Estimates, from a fitted model

# ML-estimated band gap E_g [electron-volts]; ML-estimated melting point [kelvin]
CdS0.08Te0.92Sb0.01: 1.43, 1200
MnC2S2N1.96O0.04: 4.22, 720
Ba2Cr0.75Ru0.25SbO6 (space group C2/m): 1.70, 1900
Cu1.99Zn1.03Sn0.99Se3.7O0.3: 1.03, 1100
HfAg0.05Te1.7Se0.3 (space group P-3m1): 0.34, 1600
In0.4Ga0.9As0.6P0.1: 0.71, 830
Al0.96Sc0.04H2PbO2F3: 5.02, 890
Y2TiCoO6 (space group P21/c): 1.87, 2100
Al0.7In0.3Sb: 1.39, 1000
Gd1.98Y0.02SO2: 4.64, 2400
Sc3.2Sb0.8GaAsS9: 1.83, 1300
Cd0.87Hg0.13Te: 1.01, 1200
Cs3Mg2AlSi2P6: 2.15, 1400
GaB12: 1.89, 1800
RbLaS4: 2.58, 1200
Sn2.94Ge0.06N4: 1.76, 1600
RbHo2.97Er0.03Se5: 1.94, 1800
K2Pd3S4: 1.61, 1100
O0.1Se0.9Zn: 2.36, 1600
CoMn4Zn3O12: 1.59, 1500
Rb2CuI2Cl2: 1.54, 630
Tb2SnO2S3: 2.14, 1600
Cs2Na0.92Rb0.08YI6: 3.87, 940
Ba2YIn0.99Te5Pd0.01: 1.33, 1400
Cd0.4Zn3.6N6O19: 4.43, 610
Sr3Sc2SeO5: 3.95, 2100
Rb2Co2Se3O12: 3.44, 1000
Na2BeGeS4: 3.62, 1100
BaLi4B2O6: 6.37, 1300
Cs1.11Dy2Ag2.89Te5: 1.28, 1300
Sr6V4S11O5 (space group Pnma): 1.56, 1300
Cs3MnTeBr3Cl6: 2.51, 830